# Estimates from a network trained on simulations for known or invented materials (not simulated directly)

Within ML-r2SCAN meta-GGA, NiMoO4 (nickel(II) molybdate) (P2/c) is found to have a lead of parallel spins over the best other order of -14 meV per magnetic atom. MgCr2Te4 (R-3m) was studied in ML-r2SCAN meta-GGA, where its lead of parallel spins over the best other order equals 11 meV per magnetic atom. Within ML-r2SCAN meta-GGA, ordered Mn3Sb0.5P3.5 (P6/m) is found to have a lead of parallel spins over the best other order of -29 meV per magnetic atom. Within ML-r2SCAN meta-GGA, Li3UO4 (I4/mmm) is found to have a lead of parallel spins over the best other order of -13 meV per magnetic atom.